Neural-network predictions for known or invented materials (not first-principles results).

We ran ML-r2SCAN meta-GGA on a B9K4S9(1-10) slab [P-1] (from the bulk band edges) and found that its ionization potential is 5.1 eV.
We ran ML-HSE06 hybrid DFT on a PaS4Sc(100) slab [C2/m] (from the bulk band edges) and found that its ionization potential is 7.0 eV.
We ran ML-HSE06 hybrid DFT on a SSe2Ti(10-1) slab [P21/m] (from the bulk band edges) and found that its ionization potential is 5.3 eV.
When a CaO12Sn3Sr2Ti2(010) slab [P21] (from the bulk band edges) is calculated with ML-HSE06 hybrid DFT, the ionization potential is 5.0 eV.
We ran ML-HSE06 hybrid DFT on a S3ScSn(0001) slab [P3112] (from the bulk band edges) and found that its ionization potential is 5.6 eV.
When an AlO8S2Tl(001) slab [C2/m] (from the bulk band edges) is calculated with ML-HSE06 hybrid DFT, the ionization potential is 7.0 eV.
We ran ML-r2SCAN meta-GGA on a BaFO4RhSr2(100) slab [I4/mcm] (from the bulk band edges) and found that its ionization potential is 2.3 eV.
We ran ML-r2SCAN meta-GGA on a Ca3F10Tl4(001) slab [I4/mmm] (from the bulk band edges) and found that its ionization potential is 6.3 eV.
We ran ML-HSE06 hybrid DFT on the (010) surface of MgB2O4 [C2/c] (from the bulk band edges) and found that its ionization potential is 8.4 eV.
When a LaO14P5(2-21) slab [P1] (from the bulk band edges) is calculated with ML-HSE06 hybrid DFT, the ionization potential is 10.2 eV.
When a Cu2La4S5Se2(001) slab [C2/m] (from the bulk band edges) is calculated with ML-r2SCAN meta-GGA, the ionization potential is 5.3 eV.
We ran ML-HSE06 hybrid DFT on the (321) surface of Ba3MoO6 [P4132] (from the bulk band edges) and found that its ionization potential is 4.9 eV.